# A fitted model's guesses for known or invented materials (not first-principles results)

At the ML-r2SCAN level, a Sb3Ta electrode on a-HfO2 (remark: a learned potential made the glass) shows a W_sep (unrelaxed) of 0.34 J m⁻².